Surrogate-model predictions.

## Co–Fe–B–P metallic glass (48 at.% Co, 16 at.% Fe, 25 at.% B and 11 at.% P)
ML-DFT (r2SCAN) results
remark: a learned potential made the glass; the modulus is about 15% above a fully relaxed glass's
Young's modulus: 192 GPa

## thorium nitride bromide (space group P4/nmm), Nb on the Th site
ML-r2SCAN+rVV10 with HSE06 band edges results
remark: further charges may be stable
(+/0) charge transition level above the VBM: 1.80 eV

## Pd₃Mg₆YLa₂O₁₈ (space group Amm2)
ML-hybrid DFT (HSE06) results
estimated band gap: 0.00 eV

## amorphous silicon aluminum oxide (Al/(Si+Al) = 0.08)
an ML model of a learned potential results
dens.: 2.20 g/cm^3

## a-Si–As–S (54 at.% Si, 27 at.% As and 19 at.% S)
ML-DFT (r2SCAN) results
remark: a learned potential made the glass
static relative permittivity: 11.1

## La₂H₁₆C₇SN₂O₇ (space group Pc)
ML-r2SCAN+rVV10 results
mh*: 5.2 m₀

## a-Y₀.₇P₀.₃O₁.₈/GaN heterojunction
ML-r2SCAN with hybrid band edges results
remark: a learned potential made the glass; this method failed a lab check
electron injection barrier: 2.66 eV

## Ti4VGe3 (space group P-31m), (0001) surface
ML-DFT (r2SCAN) results
E_vac − EF: 3.46 eV

## SnGa₂MgP₄ (space group I4̄2m)
ML-DFT (r2SCAN) results
modulus of elasticity in shear: 40.1 GPa

## (011̄1)-oriented CrAlO₃ surface (space group P321)
ML-r2SCAN+U results
ionization potential (IP): 5.83 eV

## Cu₂Sc₇Te₇IO₄ (space group Ibam), at T = 300 K
ML-r2SCAN+rVV10 results
κ_lat without phonon-isotope scattering: 1.37 W/m·K

## Sr2PdGaN (space group P21/m)
ML-DFT (r2SCAN) results
modulus of elasticity in shear: 19.6 GPa

## amorphous Si68H32 at 1.506 g/cm³
ML-r2SCAN+rVV10 results
remark: a learned potential made the glass
Young's modulus: 38.0 GPa

## NiCuSbO₃ (space group Cmcm)
ML-DFT (r2SCAN) results
estimated band gap: 0.74 eV

## In₃Ti₂ (space group P2₁/m)
ML-DFT (r2SCAN) results
Drude plasma energy ħΩ_p: 2.06 eV

## Fr2NaLiMg2O4 (space group P-1)
ML-r2SCAN+rVV10 results
estimated band gap: 3.20 eV